Approximate values from a learned model for known or invented materials.

PbZr0.25Ti0.75O3/NaTaO3, coherently strained to (001)-oriented CaHfO3 by an ML model of a dielectric-dependent hybrid+SOC (remark: this method failed a lab check) → band offset VBM(first layer) − VBM(second layer) 1.1 eV
Ca0.5Pb0.5HfO3/BaZrO3, coherently strained to (001)-oriented LaYO3 by an ML model of a dielectric-dependent hybrid+SOC (remark: this method failed a lab check) → band offset VBM(first layer) − VBM(second layer) 1.1 eV
β-Al1.5Ga0.5O3/β-Al0.5In0.25Ga1.25O3, coherently strained to (010)-oriented β-AlIn0.25Ga0.75O3 by an ML model of a dielectric-dependent hybrid+SOC (remark: this method failed a lab check) → band offset VBM(first layer) − VBM(second layer) -0.2 eV
La0.5Y0.5ScO3/CaHfO3, coherently strained to (001)-oriented KTaO3 by an ML model of a dielectric-dependent hybrid+SOC (remark: this method failed a lab check) → band offset VBM(first layer) − VBM(second layer) 0.5 eV
La0.5Y0.5Al0.5In0.5O3/SrSnO3, coherently strained to (001)-oriented LSAT by an ML model of a dielectric-dependent hybrid+SOC (remark: this method failed a lab check) → band offset VBM(first layer) − VBM(second layer) 0.6 eV
BaSn0.5Ge0.5O3/KTa0.5Nb0.5O3, coherently strained to (001)-oriented PrScO3 by an ML model of a dielectric-dependent hybrid+SOC (remark: this method failed a lab check) → band offset VBM(first layer) − VBM(second layer) 0.0 eV
K0.5Ag0.5NbO3/LaScO3, coherently strained to (001)-oriented SrTiO3 by an ML model of a dielectric-dependent hybrid+SOC (remark: this method failed a lab check) → band offset VBM(first layer) − VBM(second layer) 0.4 eV
SrGeO3/Y0.5Bi0.5Al0.25Sc0.75O3, coherently strained to (001)-oriented Ba0.5Pb0.5TiO3 by an ML model of a dielectric-dependent hybrid+SOC (remark: this method failed a lab check) → band offset VBM(first layer) − VBM(second layer) -0.9 eV
Ba0.5Ca0.5Zr0.75Ge0.25O3/YLuO3 on Ba0.5Pb0.5TiO3(001) by an ML model of a dielectric-dependent hybrid+SOC (remark: this method failed a lab check) → band offset VBM(first layer) − VBM(second layer) -1.0 eV
NaTa0.5Sb0.5O3/BaHf0.5Sn0.5O3 on Ba0.5Pb0.5Sn0.5Ti0.5O3(001) by an ML model of a dielectric-dependent hybrid+SOC (remark: this method failed a lab check) → band offset VBM(first layer) − VBM(second layer) 0.1 eV
CaTiO3/NaSbO3, coherently strained to (001)-oriented SrTiO3 by an ML model of a dielectric-dependent hybrid+SOC (remark: this method failed a lab check) → band offset VBM(first layer) − VBM(second layer) 0.9 eV
AgNbO3/BaZr0.5Ti0.5O3, coherently strained to (001)-oriented KTaO3 by an ML model of a dielectric-dependent hybrid+SOC (remark: this method failed a lab check) → band offset VBM(first layer) − VBM(second layer) 0.8 eV
β-Al1.25In0.5Ga0.25O3/β-Al0.75In0.25GaO3, coherently strained to (001)-oriented β-Al0.25In0.25Ga1.5O3 by an ML model of a dielectric-dependent hybrid+SOC (remark: this method failed a lab check) → band offset VBM(first layer) − VBM(second layer) -0.1 eV
Ba0.5Pb0.5Ti0.75Ge0.25O3/LaInO3, coherently strained to (001)-oriented SrSnO3 by an ML model of a dielectric-dependent hybrid+SOC (remark: this method failed a lab check) → band offset VBM(first layer) − VBM(second layer) 0.5 eV
β-Al0.25Ga1.75O3/β-Al0.25In0.5Ga1.25O3, coherently strained to (001)-oriented β-Al0.25Ga1.75O3 by an ML model of a dielectric-dependent hybrid+SOC (remark: this method failed a lab check) → band offset VBM(first layer) − VBM(second layer) -0.2 eV
YInO3/SrHf0.5Ti0.5O3, coherently strained to (001)-oriented BiScO3 by an ML model of a dielectric-dependent hybrid+SOC (remark: this method failed a lab check) → band offset VBM(first layer) − VBM(second layer) 0.3 eV
KNbO3/BiAlO3 on BaSnO3(001) by an ML model of a dielectric-dependent hybrid+SOC (remark: this method failed a lab check) → band offset VBM(first layer) − VBM(second layer) -0.2 eV
PbSnO3/BaTiO3, coherently strained to (001)-oriented Ba0.5Sr0.5Hf0.25Sn0.75O3 by an ML model of a dielectric-dependent hybrid+SOC (remark: this method failed a lab check) → band offset VBM(first layer) − VBM(second layer) 0.2 eV
SrZr0.5Sn0.5O3/KNbO3, coherently strained to (001)-oriented LaScO3 by an ML model of a dielectric-dependent hybrid+SOC (remark: this method failed a lab check) → band offset VBM(first layer) − VBM(second layer) -0.8 eV
PbHfO3/NaTa0.75Nb0.25O3 on PbHf0.25Sn0.75O3(001) by an ML model of a dielectric-dependent hybrid+SOC (remark: this method failed a lab check) → band offset VBM(first layer) − VBM(second layer) 0.7 eV
KTa0.5Nb0.5O3/Sr0.5Ca0.5SnO3, coherently strained to (001)-oriented NaTaO3 by an ML model of a dielectric-dependent hybrid+SOC (remark: this method failed a lab check) → band offset VBM(first layer) − VBM(second layer) 0.5 eV
β-Al1.25Ga0.75O3/β-Al0.25In0.25Ga1.5O3, coherently strained to (001)-oriented β-Ga2O3 by an ML model of a dielectric-dependent hybrid+SOC (remark: this method failed a lab check) → band offset VBM(first layer) − VBM(second layer) -0.2 eV
β-Al1.25Ga0.75O3/β-In0.25Ga1.75O3, coherently strained to (001)-oriented β-Ga2O3 by an ML model of a dielectric-dependent hybrid+SOC (remark: this method failed a lab check) → band offset VBM(first layer) − VBM(second layer) -0.2 eV
β-Al1.5Ga0.5O3/β-Al0.75Ga1.25O3, coherently strained to (001)-oriented β-Al0.5Ga1.5O3 by an ML model of a dielectric-dependent hybrid+SOC (remark: this method failed a lab check) → band offset VBM(first layer) − VBM(second layer) -0.2 eV